Machine-learning estimates for materials that may not exist (not simulated directly)

formula & space group & functional & result \\
\hline
triclinic C6Li20Br2S2O2 & P-1 & ML-r²SCAN+rVV10 shifted to the HSE06 gap & long-wavelength limit of the optical refractive index n∞ 2.00 \\
Zr4SnGeC2 & P-6m2 & ML-r²SCAN & color coordinate L* 75.7 \\